ML-r²SCAN, quasi-harmonic to first order predicts that Sr4Ni3Sn2Te3S6O12 (space group P21) has a mean linear thermal expansion at 300 K by r2SCAN of 12.0 10⁻⁶/K.
ML-r²SCAN+rVV10 gives YSb (space group Fm-3m) a mean linear thermal expansion at 300 K of 9.7 ppm/K.
ML-r2SCAN gives YNiNpO6 (space group P-31c) a mean linear thermal expansion at 300 K of 7.0 ppm/K.
ML-r²SCAN+rVV10 predicts that Sr2PaP3 (space group C2/m) has a mean linear thermal expansion at 300 K of 9.7 ppm/K.
ML-r²SCAN, quasi-harmonic to first order gives BiCuMgS3 (space group P21/m) a mean linear thermal expansion at 300 K by r2SCAN of 17.2 10⁻⁶/K.
ML-r²SCAN, quasi-harmonic to first order gives Gd3Mg2Co3Ni12Pb6 (space group P4mm) a mean linear thermal expansion at 300 K by r2SCAN of 14.8 10⁻⁶/K.
ML-r2SCAN predicts that Mg6VZn36Mo3 (space group Fd-3m) has a mean linear thermal expansion at 300 K of 17.4 ppm/K.
ML-r²SCAN+rVV10, quasi-harmonic to first order predicts that spinel FeRh2S4 has a mean linear thermal expansion at 300 K by r2SCAN of 6.6 10⁻⁶/K.
ML-r2SCAN gives ZnTc2AsPt10 (space group Cmmm) a mean linear thermal expansion at 300 K of 9.5 ppm/K.
ML-r²SCAN, quasi-harmonic to first order predicts that SrCd2As2 (space group P-3m1) has a mean linear thermal expansion at 300 K by r2SCAN of 13.7 10⁻⁶/K.
ML-r2SCAN predicts that Mg2ScNi3 (space group P1) has a mean linear thermal expansion at 300 K of 14.0 ppm/K.
ML-r2SCAN predicts that Ca7HfN6 (space group Pca21) has a mean linear thermal expansion at 300 K of 9.9 ppm/K.